These calculated values have been blurred a little, so none is exact

| formula | space group | case | method | result |
|---|---|---|---|---|
| anatase titanium(IV) oxide | - | K hopping between interstitial positions, q=+1 | approximate DFT (r2SCAN) | ΔE$_{m}$ for 3D migration 1.2 eV |
| 4H-carborundum | - | S$_\text{C}$-B$_\text{Si}$ | approximate hybrid DFT (HSE06) | ε(0/+) − E$_{v}$ 3.32 eV |
| aluminium nitride (AlN) | - | Si$_\text{Al}$-Hf$_\text{Al}$ | approximate hybrid DFT (HSE06) | E$_{b}$ for Hf$_\text{Al}^{-}$ + Si$_\text{Al}^{+}$ → (Hf$_\text{Al}$–Si$_\text{Al}$)$^{0}$ (positive if bound) 0.8 eV |
| CoSi2 | Fm-3m | Ge migration by the vacancy mechanism, fluorite-type, on Si's site, paired with a vacancy of Si | approximate DFT (r2SCAN) | ΔE$_{m}$ for 3D migration 1.87 eV |